Approximate values from a learned model for possibly hypothetical materials (not first-principles results):

At the ML-r2SCAN level, amorphous W0.86B0.14 alloy (remark: a learned potential made the glass) shows a formation energy of 0.28 eV/atom.

According to ML-r2SCAN, the (21-34) surface of Ca3Fe2Zr7 (R-3m) has a work function of 3.04 eV.

According to ML-r²SCAN+U and HSE06, Ba3Ca4Ga2O14 (C2, No. 5) has an electronic permittivity of 3.22.

According to ML-PBEsol, the (01-12) surface plane of NiPdSc2Y4 (R-3m, No. 166) has a work function of 3.00 eV.

At the ML-r²SCAN+rVV10 level, PrFe(ZrN)6·4H2O (Cmcm, No. 63) (remark: 4f levels left out) shows a predicted band gap of 0.00 eV.

According to ML-r2SCAN, amorphous Ta42Mg40Si18 oxide (remark: a learned potential made the glass) has a predicted gap with tail states of 3.93 eV.

According to an ML model of a dielectric-dependent hybrid+SOC, Ba0.5Ca0.5Zr0.75Sn0.25O3/CaZrO3 on LaInO3(001) (remark: this method failed a lab check) has an electron barrier from the first layer into the second of 0.16 eV.

At the ML-r2SCAN level, Ni14WZn (P4/mmm, No. 123) shows a bulk modulus of 220 GPa.

According to ML-r²SCAN+rVV10 with HSE06 band edges, an I41/amd Sn(110)/P63mc GaN(11-20) Schottky contact (remark: this method failed a lab check) has an electron barrier of 1.05 eV.

According to ML-HSE06, Cr2CdB9P15 (P3m1) has an electronic permittivity of 13.3.

At the ML-r²SCAN+rVV10 level, a CoSi2(110) contact to 1L-GaTe shows a unrelaxed work of separation of 0.65 J/m².

At the ML-r²SCAN+rVV10 level, amorphous Zn83Al11In6 oxide (remark: a learned potential made the glass) shows a density of 5.32 g/cm³.

According to ML-r2SCAN, AlBe2CuS4 (I-42m, No. 121) has an energy of formation of -1.08 eV per atom.

At the ML-r²SCAN with HSE06's shift level, amorphous silicon aluminum yttrium oxynitride (Al/(Si+Al+Y) = 0.22, Y/(Si+Al+Y) = 0.03, N/(N+O) = 0.55) (remark: a learned potential made the glass; this method failed a lab check) shows a predicted Tauc gap of 4.96 eV.

According to ML-r2SCAN, bromine in gold at 800 K has a free energy of segregation to grain boundaries of -0.54 eV.

According to ML-r2SCAN, Ba2GePd (P21/m, No. 11) has a bulk modulus of 31.2 GPa.